Machine-learning estimates, not calculations

- molybdenite (MoS2) [P63/mmc], C on S's site next to interstitial Mn: ML-predicted HSE06 (remark: shallow levels aren't counted) transition level above valence band (+1/0) 0.67 eV
- antiferrodistortive SrTiO3, complex of Mg replacing a Sr atom and Te at an O site: ML-estimated HSE06 binding energy for Mg_Sr(0) + Te_O(+6) + h⁺ → Mg_Sr–Te_O(+7) 1 eV
- YF3 [Pnma], interstitial Ni diffusion, orthorhombic, charge +1: surrogate HSE06 hopping barrier for long-range diffusion 1.21 eV
- zinc-blende BN, Re_B substitutional defect directly beside the V_N defect: surrogate HSE06 binding energy (attraction positive) for Re_B(+2) + v_N(+1) → Re_B–v_N(+3) -0.1 eV
- wurtzite AlN, Cr interstitial, q = +1: ML-r2SCAN migration barrier 2.04 eV
- zinc-blende GaAs, C on As's site next to In on Ga's site: ML-HSE06 charge-neutral pair binding energy 0.07 eV
- beta-Si3N4, 1NN complex of the C_Si substitutional defect with the Y-on-Si substitution: ML-HSE06 (remark: shallow levels aren't counted) location of ε(+1/0) above the valence band edge 0.49 eV
- B1 magnesium monoxide, interstitial vanadium atom paired with an interstitial Li atom: surrogate hybrid DFT (HSE06) binding energy (positive if they attract) (Li_i(+1) + vanadium_i(0) + e⁻ → Li_i–vanadium_i(0)) 0.55 eV
- SiC, Ba_Si–V_Si complex [+2], 3C: ML-estimated r2SCAN migration barrier 5.92 eV
- silicon, Zr_int [0]: ML-estimated HSE06 energy barrier for diffusion (excluding formation) 2.24 eV
- cubic Y2O3, complex of one Fe atom in place of a host Y atom and substitutional B on the Y site at nearest-neighbour separation: estimated HSE06 (remark: shallow levels aren't counted) ε(-1/-2) − E_V 5.12 eV
- monoclinic ZrO2, Na on the Zr sublattice paired with the C-on-O substitution at nearest-neighbour distance: surrogate HSE06 binding energy of the +5 complex 3.06 eV
- diamond-cubic Ge [Fd-3m], nearest-neighbour pair of the Mn_i defect and Si at a site normally held by Ge: estimated HSE06 (remark: shallow levels aren't counted) +2/+1 level, VBM-referenced 0.17 eV
- La2O3 [P-3m1], Te_O–V_O pair [0], hexagonal: estimated HSE06 migration energy 3.18 eV
- InGaZnO4 [P2/m], complex of an Al_In substitution and Si on the Ga site, an ordered alloy: estimated HSE06 equilibrium binding energy at the conduction band's bottom 0.02 eV
- zinc-blende InP, Li on In's site next to Sc on In's site: estimated HSE06 binding energy for Li_In(0) + Sc_In(0) → Li_In–Sc_In(0) 0.09 eV